The numbers that follow are not calculations or measurements: all are machine-learned estimates of what the specified method would give. Some random noise has been added.

The estimated DFT-r2SCAN relaxed adhesion energy (work per area to split the interface, minimized over which surface keeps the impurity) for Ni(111) on IrO$_2$(110) (rutile type) with 5.0 atoms of carbon per square nanometre trapped beneath the film (remark: not checked against measurements) is about 2.22 J m⁻².
The entry for a nickel–magnesium defect pair (Ni(Si)–Mg(Si)) in zinc blende SiGe (ordered alloy structure) records the estimated DFT-HSE06 association energy for neutral pair from neutral constituents (positive means attraction) as 0.03 eV.
This section concerns one tellurium atom in place of a host Si atom at the junction of Er and Si(110) (remark: an idealized interface), whose segregation energy in estimated DFT-r2SCAN is -2.7 eV.
Q: What is the estimated DFT-r2SCAN relaxed separation work for the interface between Bi(0001) and CoSi$_2$(111) (fluorite type) containing 4.1 atoms of carbon per square nanometre (remark: not checked against measurements)? A: about 0.1 J m⁻².
The value we adopt for the estimated DFT-r2SCAN relaxed adhesion energy (work per area to split the interface, minimized over which surface keeps the impurity) of the Co(0001)-on-ZrO$_2$(001) (tetragonal zirconia structure) interface carrying 7.0 atoms of aluminum per square nanometre (remark: not checked against measurements) is about 1.6 J m⁻².
Estimated DFT-r2SCAN | an extra tantalum atom between lattice sites at an interface site in the amorphous ZrO$_{1.71}$N$_{0.19}$/SiGe$_3$(001) stack (remark: an idealized interface; a learned potential made the glass) | interface segregation energy (referenced to the dopant inside the semiconductor, negative if the best interface site attracts it) | -2.91 eV
Estimated complex binding energy (neutral defects, positive means attraction) for the W_i–Se_F complex in fluorite calcium fluoride (estimated DFT-HSE06): about 5.7 eV.
For the binding energy (energy released when two neutral defects form a neutral pair) for a defect pair in 1L-MoSe$_2$ with the Mo monovacancy next to a single molybdenum adatom, the estimated DFT-HSE06 value is about 6.68 eV.
System: the zirconium interstitial at the junction of Zr (hcp) and Ge(100) (remark: an idealized interface); functional: estimated DFT-r2SCAN; segregation energy (dopant energy at the best interface site minus that inside the semiconductor): -4.0 eV.
Note on Nb(110) on La$_2$O$_3$(0001) (A-type sesquioxide type) with 1.2e15 atoms/cm² of nitrogen trapped beneath the film (remark: this method failed a lab check: a work of adhesion's change between two substrates): work of separation (relaxed separated slabs minus the joined interface, per unit area, with the impurity on its preferred side) with estimated r2SCAN+rVV10 is about 1.72 J m⁻².
Using estimated DFT-r2SCAN, we find that the relaxed separation work for the In(101)/HfO$_2$(101) (tetragonal zirconia structure) stack with 3.6 oxygen atoms per square nanometre between the layers (remark: not checked against measurements) is 1.0 J m⁻².
If estimated DFT-r2SCAN is used for a substitutional zinc atom where W (bcc) meets Si(110) (remark: an idealized interface), the resulting best-site segregation energy (interface minus semiconductor interior) is -0.97 eV.
For the association energy (> 0 is attractive) for neutral pair from neutral constituents for Co on Si's site next to interstitial H in diamond cubic Si (Fd-3m), the estimated DFT-HSE06 value is 2.33 eV.
Here the neutral-interstitial binding energy for the defect in diamond cubic Si (Fd-3m, cubic) made by adding an interstitial zirconium atom to the dopant-decorated vacancy Ge4V is given by estimated DFT-HSE06 as 2.6 eV.
Entry for a defect pair of interstitial B and interstitial Nb in zincblende Si0.5Ge0.5 (F-43m, #216, alloy in an ordered configuration): estimated DFT-HSE06 binding energy E_b for neutral pair from neutral constituents (positive means attraction) = 1.78 eV.
Next is arsenic at a site normally held by Ge at the Ge(110) face beneath a layer of V$_3$Si (remark: an idealized interface), where estimated DFT-r2SCAN puts the interfacial segregation energy at -2.0 eV.
